Estimated by a model fitted to DFT

compound	space group	system	method	binding energy (positive if they attract) (Nb_Hf(0) + Co_i(0) → Nb_Hf–Co_i(0)) [eV]
monoclinic HfO2	P21/c	Nb on Hf's site next to interstitial Co	ML-estimated hybrid DFT (HSE06)	0.44